Estimates, from a fitted model

Columns: ML-estimated total thermal conductivity [W/(m K)]; ML-estimated shear modulus [GPa]; ML-estimated mean atomic volume [Å³]; ML-estimated compression modulus [GPa]
Sr(HS)2 is 3.9 10.6 20.2 20.8
Li2TiWO6 is 3.1 69 10.13 116
ScTaO4 (scandium tantalate) is 5.1 87 11.54 195
Si0.75Ge0.25O2 is 4.5 39.3 12.77 44.6
Rb2ZrSn3F12 is 0.68 13.1 17.52 20.9
Y6RuIn2 is 1.3 31.2 27.2 59
P2NiS6 [C2/m, No. 12] is 5.3 15.3 20.5 23.8
Eu2Si2O7 is 5.0 54 12.97 129
Tm3SbO7 is 1.7 90 12.78 163
Ba3MgBi2S9 is 0.67 22.8 26.6 43.3
MgSiN2Yb0.02O0.027Te0.003 is 18 106 10.79 181
YGeRu is 9 64 18.50 123
Ti3N4 (titanium(IV) nitride) is 7.1 153 9.56 252
Tl3HgAsS5 is 0.37 10.1 26.1 25.7
LiIn5S8 is 2.4 23.7 22.0 65
LaSbPdPb is 9 26.6 25.6 73
EuOSbS2 is 1.6 28.9 20.8 64
YbAg2Sb2 is 11 19.5 23.8 63
NbCoAs is 6.6 90 13.89 188
NaCdP is 2.4 25.8 21.6 46.3
Au3OSe4 is 1.0 12.8 21.9 37.0
NaGaSe2 is 1.6 14.1 24.2 30.9
Ta2HgPdS8 is 4.0 20.4 21.0 37.0
Li2Cr3O10 is 3.2 16.1 12.96 28.6